Estimates for ideal, clean interfaces

When a hexagonal NbAu2 (11-20)/trigonal ZrTe2 (0001) junction is calculated with ML-predicted r2SCAN+rVV10, the work of separation per unit area is 1.14 J/m^2.
When a hexagonal Mg (0001)/B2 NdCd (100) junction is calculated with ML-predicted r2SCAN+rVV10, the work of separation per unit area is 1.52 J/m^2.
We ran ML-predicted r2SCAN+rVV10 on a cubic TiIr3 (111)/α-Ti3AlC2 (0001) junction and found that its work of separation per unit area is 5.71 J/m^2.
We ran ML-predicted r2SCAN+rVV10 on a CrSi2-type NbGe2 (10-10)/rhombohedral CuRhO2 (10-14) junction (remark: this method failed a lab check: work of separation) and found that its work of separation per unit area is 2.64 J/m^2.